Machine-learning estimates, not calculations

Calculations on tetragonal CoPt(100)/orthorhombic YCuS2(100) with ML-estimated r2SCAN+rVV10 (remark: this method failed a lab check: work of separation) yield a work of separation W_sep of 1.5 J/m2.
With ML-estimated r2SCAN+rVV10, we obtain for orthorhombic Sr2Ta2O7(010)/tetragonal BaTiO3(110) a work of separation W_sep of 1.1 J/m2.